Approximate values from a learned model for real and hypothetical materials:

According to ML-r2SCAN meta-GGA, rhombohedral Zn5Se4S [R3m, rhombohedral] has an effective mass of electrons of 0.150 m_0.
At the ML-r²SCAN+rVV10 level, trigonal Mn2CdI6 [P-31m, trigonal] shows an effective mass of electrons of 0.81 m_0.
According to ML-r²SCAN+rVV10, monoclinic Mo2CuBiO8 [C2/m, monoclinic] has an effective mass of electrons of 1.45 m_0.
According to ML-r2SCAN meta-GGA, AgAlSnTe4 [I-4] has an effective mass of electrons of 0.42 m_0.
At the ML-r²SCAN+rVV10 level, monoclinic MgLi2SiTe3Se [Pc, monoclinic] shows an effective mass of electrons of 0.70 m_0.
At the ML-r2SCAN meta-GGA level, monoclinic HfLuF7 [P2_1/c, monoclinic] shows an effective mass of electrons of 3.7 m_0.
According to ML-r²SCAN+rVV10, monoclinic Cu3SbP3Se8 [P2_1, monoclinic] has an effective mass of electrons of 1.21 m_0.
At the ML-r²SCAN+rVV10 level, triclinic C8H10F3N3O3 [P-1, triclinic] shows an effective mass of electrons of 7.4 m_0.
At the ML-r2SCAN meta-GGA level, CaAg2HfO4 [C2/c] shows an effective mass of electrons of 0.66 m_0.
According to ML-r²SCAN+rVV10, hexagonal NaCsTe2 [P-62m, hexagonal] has an effective mass of electrons of 0.32 m_0.
According to ML-r²SCAN+U+rVV10, elpasolite PuNaCs2Cl6 has an effective mass of electrons of 24.3 m_0.
At the ML-r2SCAN meta-GGA level, monoclinic Pb2SnIn6Rb6S18 [P2_1, monoclinic] shows an effective mass of electrons of 0.79 m_0.
At the ML-r²SCAN+U level, cubic GaScO3 [Pm-3m, cubic] shows an effective mass of electrons of 0.40 m_0.
At the ML-r²SCAN+U level, orthorhombic AlInNiO4 [Imma, orthorhombic] shows an effective mass of electrons of 0.33 m_0.
According to ML-r²SCAN+rVV10, monoclinic HgMgP [C2/m, monoclinic] has an effective mass of electrons of 0.268 m_0.
According to ML-r2SCAN meta-GGA, Ba2LiThSb3 [F23] has an effective mass of electrons of 0.59 m_0.